Values estimated by a neural network (not simulated directly):

When In3PbW2O12 (I222) is calculated with ML-r²SCAN, the me* is 3.3 m0.
When SrHf(PO4)2 (C2/m) is calculated with ML-r²SCAN, the me* is 1.51 m0.